Surrogate-model predictions

crystal; theory; work of separation [J/m2]
Pt2Te3(0001) deposited on Ru(10-11); ML-r2SCAN+rVV10; 2.16
CuAu3(110) deposited on TiIr3(100); ML-r2SCAN+rVV10; 4.11
ZnSe(110) deposited on ZnSiAs2(101); ML-r2SCAN+rVV10; 0.61
R32 Ni3Se2(10-11) on Fm-3m Au(100); ML-r2SCAN+rVV10; 1.49